the interface of InAs1−xPx (x = 0.6875) with MgS1−xSex (x = 0.75), coherently strained to (001)-oriented InP was studied in ML-HSE06 + spin-orbit coupling (remark: this method failed a lab check), where its band offset CBM(MgS0.25Se0.75) − CBM(InAs0.3125P0.6875) equals 0.95 eV.

Within ML-r²SCAN+U, Fe9NiSe3BrO19 (Cm, No. 8) is found to have an enthalpy of formation of -1.32 eV atom⁻¹.

β-Al1.5Ga0.5O3/β-Al1.25Ga0.75O3 on β-Ga2O3(010) was studied in an ML model of a dielectric-dependent hybrid + spin-orbit coupling (remark: this method failed a lab check), where its band offset VBM(β-Al1.5Ga0.5O3) − VBM(β-Al1.25Ga0.75O3) equals -0.06 eV.

the ordered CdSe0.5S0.5 (101) surface (I-42d, No. 122) was studied in ML-r²SCAN+rVV10, where its surface energy σ equals 0.63 J/m2.

A H_i center in stannic sulfide (P6_3mc, No. 186) was studied in ML-HSE06 (remark: further charges may be stable), where its E(0/1+) - E_VBM equals 2.05 eV.

In0.375Al0.625As/In0.25Al0.75As on AlAs0.6875Sb0.3125(001) was studied in ML-HSE06 + spin-orbit coupling (remark: this method failed a lab check), where its band offset CBM(In0.25Al0.75As) − CBM(In0.375Al0.625As) equals 0.09 eV.

the AlIr2P (112) surface (Cmcm, No. 63) was studied in ML-r2SCAN, where its work function equals 4.90 eV.

W2Al (I4/mcm, No. 140) was studied in ML-r2SCAN, where its compression modulus equals 246 GPa.

Within ML-r²SCAN, from the Fermi surface, PtCuZnAl (R-3m, No. 166) is found to have a directionally averaged Drude plasma energy of 7.59 eV.

Within ML-r²SCAN+rVV10, amorphous Sb21Ge2Se52Te25 (remark: a learned potential made the glass) is found to have a tensile modulus of 18.8 GPa.

Within ML-r2SCAN, Th5ZnSb3 (P6_3/mcm, No. 193) is found to have a room-temperature resistivity of 53 μΩ-cm.

A Se_Sb center in YPdSb (F-43m, No. 216) was studied in ML-DD-RSH-CAM (remark: further charges may be stable), where its E(0/1+) - E_VBM equals 0.35 eV.